Note: every value here is a machine-learned estimate of the named method's result; none was calculated or measured. Some random noise has been added.

Note that the estimated HSE06 hybrid DFT interstitial-to-cluster binding energy for an interstitial Fe atom held at a dopant-vacancy complex of composition SbV in diamond-cubic germanium (Fd-3m) (remark: all defects neutral) is about 3.50 eV.
Our estimated r2SCAN+rVV10 estimate of the relaxed work of separation (impurity left on the energetically preferred surface) for CuPd(110) bonded to Hf-terminated SrHfO$_{3}$(101) with 0.90 ML of F in between (remark: this method failed a lab check: a work of adhesion's change between two substrates) is about 1.7 J m⁻².
We consider a single Ti interstitial at the interface of Cu (fcc) on Si(110) (remark: an idealized interface), for which the estimated r2SCAN meta-GGA segregation energy per atom (most stable interface position minus a position inside the semiconductor) is -1.3 eV.
Density functional theory with estimated HSE06 hybrid DFT puts the total complex binding energy (summed formation energies of the neutral constituents minus that of the neutral cluster) for the vacancy-centred Sb2In2V cluster in diamond cubic Si (#227) at about 6.4 eV.
The estimated r2SCAN meta-GGA value of the interfacial work of separation for Pt$_{3}$Sn(111)/Pd-terminated PdCoO$_{2}$(0001) with an amount of F equivalent to 2/3 ML between film and substrate (remark: not checked against measurements) is 1.5 J m⁻².
What does estimated HSE06 hybrid DFT give for the pair binding energy (> 0 is attractive) for neutral pair from neutral constituents of the S<sub>F</sub>–Pt<sub>i</sub> complex in fluorite calcium fluoride? about 7.4 eV.
If estimated r2SCAN meta-GGA is used for a layer of Cr(110) on a substrate of ZnO(10$\bar{1}$0) with an amount of H equivalent to 0.56 ML sandwiched between them (remark: not checked against measurements), the resulting work of separation (relaxed separated slabs minus the joined interface, per unit area, with the impurity on its preferred side) is 1.1 J m⁻².
For reference, the estimated r2SCAN meta-GGA work of separation after relaxation for Ag(111) on ZrO2-terminated BaZrO$_{3}$(001) with O impurities at 7.4e14 cm⁻² where the two meet (remark: not checked against measurements) is about 0.95 J m⁻².
Within estimated HSE06 hybrid DFT, the binding energy (positive if they attract) (between neutral defects) for the complex formed by silicon-site carbon and silicon-site selenium (C_Si–Se_Si) in zincblende SiGe (#216, ordered arrangement of the alloy atoms) comes to 0.56 eV.
In this work, the dopant segregation energy (positive if the dopant prefers the semiconductor interior to every interface site) for a single Ni interstitial at the interface of PtGe$_{2}$ on Si(110) (remark: an idealized interface) at the estimated r2SCAN meta-GGA level is -1.2 eV.
